Q: What does ML-DFT-r2SCAN give for a neutral Sn vacancy in K3Pt4Sn4 (C2/m) (Sn-rich)?
A: The formation energy is 1.87 eV.